Task: estimate the ML-DFT-r2SCAN result for K3TaO4 in C2/c, no. 15.
Answer: reflectance R (hν < E_g) 0.055

Task: estimate the ML-DFT-r2SCAN result for La6ThPSe3N7 in Cm, no. 8.
Answer: reflectance R (hν < E_g) 0.21

Task: estimate the ML-DFT-r2SCAN result for Ca6YGaO21 in P-1.
Answer: reflectance R (hν < E_g) 0.08

Q: What does ML-DFT-r2SCAN give for CaBi2O4 in Cmcm, no. 63?
A: The reflectance R (hν < E_g) is 0.18.